# Surrogate-model predictions for known or invented materials (not first-principles results)

We ran ML-r²SCAN on the (01-11) surface of Sr10(PO4)6Se [P-3] and found that its estimated gap at face is 3.00 eV.
We ran ML-r²SCAN on the (130) surface of Sc2TiO5 [Cmcm] and found that its estimated gap at face is 3.35 eV.
We ran ML-r2SCAN+U on Gd2CaO4(100) surface [No. 139] and found that its estimated gap at face is 3.12 eV.
We ran ML-r2SCAN+rVV10 on Eu4OI6(110) surface [No. 15] and found that its estimated gap at face is 1.10 eV.
When Sc2Zr2O7(111) surface [No. 12] is calculated with ML-r²SCAN, the estimated gap at face is 4.49 eV.
When MnFe2O5(101) surface [No. 9] is calculated with ML-r²SCAN, the estimated gap at face is 0.90 eV.
We ran ML-r2SCAN+U on K2VF5(015) surface [No. 71] and found that its estimated gap at face is 1.61 eV.
We ran ML-r2SCAN+rVV10 on YCd2AsSe2(01-11) surface [No. 164] and found that its estimated gap at face is 0.91 eV.
We ran ML-r²SCAN on RaHfN2(001) surface [No. 129] and found that its estimated gap at face is 1.20 eV.
When CdGeP2(110) surface [No. 122] is calculated with ML-r²SCAN, the estimated gap at face is 1.00 eV.
When the (310) surface of Hg2Zn3SeS4 [I-4m2] is calculated with ML-r2SCAN+rVV10, the estimated gap at face is 0.85 eV.
When RbCdSnF7(110) surface [No. 63] is calculated with ML-r²SCAN, the estimated gap at face is 4.37 eV.